Estimates, from a fitted model

Columns: ML-estimated highest phonon frequency ω_max [THz]; ML-estimated Debye characteristic temperature [K]; ML-estimated thermal conductivity [W/(cm K)]; ML-estimated Young's modulus [gigapascals]
Li4Cu4Cl10O 17.3, 230, 0.0114, 28
TaC₀.₉₃₀₆O₀.₀₀₉₄ 17.8, 590, 0.55, 503
Li0.2Ni0.8O 15.7, 590, 0.136, 210
Gd1.2Y0.8O3 (Ia-3) 18.0, 400, 0.062, 160
PbTi0.5Hf0.5O3 22.6, 290, 0.0183, 120
Si₀.₉Sb₀.₁C 27.1, 930, 0.98, 390
GdGa₀.₉₅Fe₀.₀₅O₃ 20.5, 490, 0.051, 220
NbBiZrTe4 7.09, 170, 0.0088, 59